triclinic TiZr3Sr4O12 [P-1], Ga incorporated on the Ti sublattice (Ga_Ti), in the growth limit that most favours this defect by ML-r2SCAN with HSE06 band edges (remark: further charges may be stable) → formation energy for E_F in the middle of the band gap -0.06 eV